# Neural-network predictions for materials that may not exist (not first-principles results)

BaSr3Cu8Br32 [P1, #1] by ML-r2SCAN meta-GGA → ion-clamped dielectric constant 6.30
Cs3Mo2MnO9 [P63/mmc] by ML-r2SCAN meta-GGA → formation energy -2.16 eV per atom
InAlSnGe2Te(001) [Pmma, #51] by ML-r2SCAN+rVV10 → E_vac − EF 4.36 eV
Ba0.5Ca0.5HfO3–SrZrO3 heterointerface (substrate: LaScO3(001)) by an ML model of a dielectric-dependent hybrid with spin–orbit coupling (remark: this method failed a lab check) → valence band lineup (Ba0.5Ca0.5HfO3 measured from SrZrO3) 0.02 eV
LaWBO6 [P2_1, #4] by ML-r2SCAN+U → K0 97 GPa
TiCuGa2(103) [P4/mmm, #123] by ML-r2SCAN meta-GGA → E_vac − EF 4.27 eV
non-crystalline silicon boron oxynitride (Si0.62B0.38O1.294N0.344) by ML-r2SCAN+rVV10 (remark: a learned potential made the glass) → E 70 GPa
KNaMgO2 [C2/c, #15], neutral V_O, O-rich by ML-r2SCAN meta-GGA → energy of formation 5.97 eV
In0.625Al0.1875Ga0.1875P–Zn0.1875Mg0.8125S0.625Te0.375 heterointerface (substrate: GaAs(001)) by ML-HSE06 with spin–orbit coupling (remark: this method failed a lab check) → conduction band lineup (Zn0.1875Mg0.8125S0.625Te0.375 measured from In0.625Al0.1875Ga0.1875P) 0.30 eV
amorphous tantalum silicon lanthanum oxynitride (Si/(Ta+Si+La) = 0.4, La/(Ta+Si+La) = 0.18, N/(N+O) = 0.4) by ML-r2SCAN meta-GGA (remark: a learned potential made the glass) → formation energy per atom (ΔEf) -2.27 eV per atom
BiInO3 [Pcca], (301) surface, from the bulk band edges by ML-HSE06 hybrid DFT → IP 6.69 eV
amorphous Zn48Hf40Ga12 oxide by ML-r2SCAN+rVV10 (remark: a learned potential made the glass) → formation energy per atom (E_form) -2.64 eV per atom
Nb3Cu2ZnGa6 [P4/mmm, #123] by ML-r2SCAN+rVV10 → estimated Eg 0.00 eV
ErFe3Co2 [P6/mmm, #191] by ML-DFT (PBEsol) → electron-phonon resistivity at 300 K 16.7 μΩ-cm
Co (0001) bonded to polar orthorhombic hafnia-structured HfO2 (210) by ML-r2SCAN+rVV10 with HSE06 band edges → n-SBH 2.66 eV
Bi8Ga14ZrRuO36 [P2, #3] by ML-r2SCANh → estimated Eg 1.84 eV